single-layer PdSe2 on a HfSiS electrode
functional: ML-r2SCAN+rVV10
rigid work of separation: 0.27 J/m^2

single-layer GaS on a Mo(111) electrode
functional: ML-r2SCAN+rVV10
rigid work of separation: 2.59 J/m^2